Estimates, from a fitted model

For each compound: ML-estimated average volume per atom [Å³]; ML-estimated bulk modulus [gigapascals]; ML-estimated thermal conductivity [W m⁻¹ K⁻¹]; ML-estimated energy of formation [eV/atom]; ML-estimated maximum zone-centre phonon frequency [wavenumbers]
La6S4N3Cl, 23 68 1.8 -2.26 518
MnAl2, 14.2 97 19 -0.22 372
KH3C3SN2O3, 12.4 14.1 1.6 -0.70 2986
Cu3CsBa2O6, 18.0 58 2.3 -1.67 627
SrH4P2O8, 10.7 44.7 1.2 -2.17 2583
HgH4B6S2O4, 13.5 14.8 2.2 -0.96 3339
Cu4SrBa8Cl3O24, 14.7 69 1.4 -1.88 883
SbH7B5N2Cl4, 14.8 12.3 1.7 -0.57 3024
NaSi18C14O40, 15.7 35.4 6.7 -2.16 1605
PdRb2I2N2O4, 24 14.5 1.0 -0.75 1377
Nb2TlPSe10, 26 23.0 0.8 -0.51 473
GaH7C3S1.7Se0.3, 12.0 10.2 1.9 -0.13 2974
W2TbKO8, 13.3 110 2.8 -2.71 929
B7F7Te5Ru, 20 18.1 3.0 -1.24 1366
CuTlTe, 26 32.3 0.73 -0.21 158
Mg3Rb2S3O13, 13.8 45.2 1.8 -2.30 1254
HoCa3GeH5, 15.2 54 12 -0.70 1009
Sr3P2S8, 24 38.4 1.3 -1.45 598
Ag4Na3N7H4O5, 12.9 24.0 1.0 -0.36 2538
La2Ni3Pb2, 22 74 9 -0.46 195
ZnCr3N, 11.5 196 13 -0.27 631
Sn2YGaTe5, 31 34.7 0.65 -0.68 183
KFe2Te2, 26 28.1 1.3 -0.47 250
Mo3Li2SeS7, 18.2 64 2.9 -0.94 486